Approximate values from a learned model (not simulated directly):

Crystal, Functional, Remark, W_sep [J/m^2]
Sb(0001)–NiSi(210) (MnP type) interface, ML-r2SCAN+rVV10, this method failed a lab check, 1.09
Au(001) on VN(110) (rock salt structure), ML-r2SCAN+rVV10, this method failed a lab check, 2.23
Al(111)–MgF2(100) (rutile type) interface, ML-r2SCAN+rVV10, this method failed a lab check, 0.20
Cu(001)–ReO3(110) (rhenium trioxide type) interface, ML-r2SCAN+rVV10, this method failed a lab check, 1.10
Ta(110)–LaPO4(010) (monazite type) interface, ML-r2SCAN+rVV10, this method failed a lab check, 0.97
Nb(110) on VC(001) (rock salt structure), ML-r2SCAN+rVV10, this method failed a lab check, 4.04
CuAu(101)–NbSi2(0001) (C40 type) interface, ML-r2SCAN+rVV10, this method failed a lab check, 2.94
Pt(111)–Al-ended Ti2AlC(0001) (211 MAX type) interface, ML-r2SCAN+rVV10, this method failed a lab check, 4.85